# Values estimated by a neural network for materials that may not exist

compound & functional & remark & result \\
\hline
Sn0.6Al0.4O1.8/GaN stack & ML-r2SCAN with hybrid band edges & a learned potential made the glass; this method failed a lab check & conduction-edge offset (Sn0.6Al0.4O1.8 minus GaN) -0.41 eV \\
Zn0.9Ti0.1O1.1/SiGe3 stack & ML-r2SCAN with hybrid band edges & a learned potential made the glass; this method failed a lab check & conduction-edge offset (Zn0.9Ti0.1O1.1 minus SiGe3) 0.02 eV \\